# Predictions of a model fitted to DFT for possibly hypothetical materials

ML-r2SCAN gives Cd2SeTe(001) covered by Pd5B2 an interfacial energy σ of 0.68 J/m².
ML-r2SCAN gives YIr on InAs(001) an interfacial energy σ of -0.33 J/m².
ML-r2SCAN predicts that ZnO(000-1) covered by ZrC has an interfacial energy σ of -3.47 J/m².
ML-r2SCAN gives TiC on GaN(10-10) an interfacial energy σ of 0.69 J/m².
ML-r2SCAN predicts that Cd2SeTe(110) covered by Hf2Cu has an interfacial energy σ of 0.11 J/m².
ML-r2SCAN gives AlAs(001) covered by Zr6FeAl2 an interfacial energy σ of 0.07 J/m².
ML-r2SCAN predicts that Ge(110) covered by NbRh3 has an interfacial energy σ of 0.30 J/m².
ML-r2SCAN predicts that CdTe(110) covered by Gd has an interfacial energy σ of -2.14 J/m².
ML-r2SCAN predicts that ZnTe(110) covered by TiB has an interfacial energy σ of 1.44 J/m².
ML-r2SCAN predicts that Hf2Si on ZnTe(110) has an interfacial energy σ of 0.98 J/m².
ML-r2SCAN predicts that InAlP2(001) covered by Y has an interfacial energy σ of -3.17 J/m².
ML-r2SCAN predicts that Ge(001) covered by ScSn2 has an interfacial energy σ of 0.31 J/m².
ML-r2SCAN gives β-Ga2O3(100) covered by NiSi2 an interfacial energy σ of 0.50 J/m².
ML-r2SCAN predicts that InGaAs2(110) covered by TiGa3 has an interfacial energy σ of 0.99 J/m².
ML-r2SCAN predicts that CdZnTe2(110) covered by Ta2B has an interfacial energy σ of 1.58 J/m².
ML-r2SCAN predicts that c-BN(110) covered by Mo3S4 has an interfacial energy σ of 3.39 J/m².